ML-r²SCAN+U gives orthorhombic ordered In0.5Ga0.5NiF5 (space group Fddd) a second-order elastic constant C13 of 80 GPa.
ML-DFT (r2SCAN) gives monoclinic Zr4Te2P7PdAu6 (space group C2) a second-order elastic constant C13 of 72 GPa.
ML-DFT (r2SCAN) gives hexagonal Ba2YSi3Ge3Rh6 (space group P63/mmc) a second-order elastic constant C13 of 65 GPa.
ML-DFT (r2SCAN) predicts that tetragonal calcium palladium copper germanide (Ca2PdCu3Ge4) (space group P-4m2) has a second-order elastic constant C13 of 78 GPa.
ML-DFT (r2SCAN) gives tetragonal tantalum tungsten indium carbide (TaW3In2C2) (space group P-42m) a second-order elastic constant C13 of 133 GPa.
ML-DFT (r2SCAN) gives rhombohedral LiPF6 (lithium hexafluorophosphate) (space group R-3) a second-order elastic constant C13 of 12 GPa.
ML-DFT (r2SCAN) gives monoclinic intermetallic Ba2Y5Th4 (space group C2/m) a second-order elastic constant C13 of 16 GPa.
ML-DFT (r2SCAN) predicts that hexagonal intermetallic SmHf2 (space group P63/mmc) has a second-order elastic constant C13 of 43 GPa.
ML-DFT (r2SCAN) gives rhombohedral LaZr10Si2SnPt8 (space group R-3m) a second-order elastic constant C13 of 101 GPa.
ML-r²SCAN+rVV10 gives monoclinic Pb10H8Se6Zn (space group C2/c) a second-order elastic constant C13 of 22 GPa.
ML-DFT (r2SCAN) predicts that orthorhombic intermetallic Ta7V6FeW12 (space group Pmn21) has a second-order elastic constant C13 of 182 GPa.
ML-DFT (r2SCAN) predicts that monoclinic Ta3O7F (space group Cm) has a second-order elastic constant C13 of 117 GPa.